Estimated by a model fitted to DFT

α-Al2O3, Te_O-Y_Al associate by surrogate HSE06 (remark: shallow levels aren't counted) → E_CBM - E(0/1+) 5.75 eV
cubic diamond (C), Ni_C-V_C associate by estimated HSE06 (remark: shallow levels aren't counted) → E_CBM - E(3-/2-) 0.39 eV
Mg1 O1, P_Mg-Ti_Mg associate by surrogate HSE06 (remark: shallow levels aren't counted) → E_CBM - E(3+/4+) 4.37 eV
alpha-quartz SiO2 (P3221), Be_i-K_i associate by ML-estimated HSE06 (remark: shallow levels aren't counted) → E_CBM - E(1+/3+) 4.07 eV
Ga1 In1 O4 Zn1 (P2/m), Sn_Ga-Te_O associate, alloy with ordered site occupancy by estimated HSE06 (remark: shallow levels aren't counted) → E_CBM - E(1+/2+) 2.29 eV
ferroelectric orthorhombic HfO2, F_i-H_i associate by ML-predicted HSE06 (remark: shallow levels aren't counted) → E_CBM - E(0/1+) 5.17 eV